Estimated by a model fitted to DFT

- monoclinic HfO2 (space group P21/c), W on the Hf sublattice in the first coordination shell of interstitial Li: ML-predicted HSE06 pair binding energy for a Fermi level at the conduction band's bottom 0.93 eV